Estimated by a model fitted to DFT

surrogate r²SCAN+rVV10 gives R-3m TlBiS2(01-12) on Pnnm FeP2(101) a work of separation (WoS) of 1.2 J/m^2. surrogate r²SCAN+rVV10 gives a fcc Cu(100)/columbite CaNb2O6(100) stack (remark: this method failed a lab check: work of separation) a work of separation (WoS) of 0.4 J/m^2. surrogate r²SCAN+rVV10 gives a CsCl-type ThTe(110)/hexagonal WN(10-12) stack a work of separation (WoS) of 2.9 J/m^2. surrogate r²SCAN+rVV10 predicts that a TaN(10-10) [P-6m2]/cubic Ir(100) stack has a work of separation (WoS) of 3.1 J/m^2.